Estimated by a model fitted to DFT

P63/mmc Ho(0001) on Fm-3m YB12(110)
functional: surrogate r2SCAN+rVV10
interface separation energy: 4.36 J/m²

cubic C(100) covered by cubic BeS(110)
functional: surrogate r2SCAN+rVV10
interface separation energy: 1.81 J/m²

fcc Cu(110) covered by pyrochlore Bi2Ir2O7(111)
functional: surrogate r2SCAN+rVV10
interface separation energy: 1.99 J/m²

tetragonal Cr5B3(101) covered by α-Ta(110)
functional: surrogate r2SCAN+rVV10
interface separation energy: 5.79 J/m²

hexagonal TaB2(0001) covered by 1T-PtTe2(0001)
functional: surrogate r2SCAN+rVV10
interface separation energy: 2.05 J/m²

rock-salt InTe(111) covered by cubic Ir(100)
functional: surrogate r2SCAN+rVV10
interface separation energy: 2.79 J/m²

tetragonal CuGaSe2(110) covered by cubic YPt3(110)
functional: surrogate r2SCAN+rVV10
remark: this method failed a lab check: work of separation
interface separation energy: 2.14 J/m²

cubic RuSi(100) covered by monoclinic Nb2Se3(10-1)
functional: surrogate r2SCAN+rVV10
remark: this method failed a lab check: work of separation
interface separation energy: 1.31 J/m²

Fd-3m MgAl2O4(100) on Imma Zn2SnO4(010) [spinel (110)]
functional: surrogate r2SCAN+rVV10
interface separation energy: 2.76 J/m²

TaN(10-11) (P-6m2) covered by B2 TbMg(100)
functional: surrogate r2SCAN+rVV10
interface separation energy: 3.51 J/m²

cubic antiperovskite K3AuO(110) covered by tetragonal Pd4Se(100)
functional: surrogate r2SCAN+rVV10
remark: this method failed a lab check: work of separation
interface separation energy: 1.01 J/m²

cubic SrF2(111) covered by fcc Au(100)
functional: surrogate r2SCAN+rVV10
remark: this method failed a lab check: work of separation
interface separation energy: 0.47 J/m²